Estimates for ideal, clean interfaces

formula  method  remark  work of separation [J/m2]
Sr (0001) on top of Cu3Au (110)  ML-predicted r2SCAN+rVV10  -  2.5
LaS (100) on top of Zr3Te (100)  ML-predicted r2SCAN+rVV10  -  1.7
Fd-3m YPt2(110) on Fm-3m HfB12(110)  ML-predicted r2SCAN+rVV10  -  4.3
CaPtF6 (01-12) on top of Ba5Ta4O15 (0001)  ML-predicted r2SCAN+rVV10  -  0.5
BaH2 (100) on top of CaS (100)  ML-predicted r2SCAN+rVV10  -  1.1
LiPb (10-11) on top of SrMg (100)  ML-predicted r2SCAN+rVV10  -  1.4
P-6m2 MoP(10-10) on P63mc BeO(11-20)  ML-predicted r2SCAN+rVV10  this method failed a lab check: work of separation  0.5
Re (0001) on top of NaBiO3 (0001)  ML-predicted r2SCAN+rVV10  this method failed a lab check: work of separation  4.6
TiN (001) on BaSO4 (100)  ML-predicted r2SCAN+rVV10  this method failed a lab check: a work of adhesion's change between two substrates  0.8
Bi (0001) on top of Sm2O2Te (103)  ML-predicted r2SCAN+rVV10  this method failed a lab check: work of separation  0.4
Sc3InN (110) on top of hexagonal BN (0001)  ML-predicted r2SCAN+rVV10  this method failed a lab check: work of separation  0.6
P63/mmc NbSe2(0001) on R-3m BaSiF6(11-20)  ML-predicted r2SCAN+rVV10  this method failed a lab check: work of separation  0.2
Ba (110) on RuO2 (110)  ML-predicted r2SCAN+rVV10  this method has passed no lab check, and failed one on pairs that react  3.1
Mn2Au (103) on top of LaVO4 (010)  ML-predicted r2SCAN+rVV10  this method failed a lab check: work of separation  1.2
YCo5 (10-10) on top of MgF2 (110)  ML-predicted r2SCAN+rVV10  this method failed a lab check: work of separation  0.9
Cu2GeTe3 (010) on top of LuPd (111)  ML-predicted r2SCAN+rVV10  -  2.1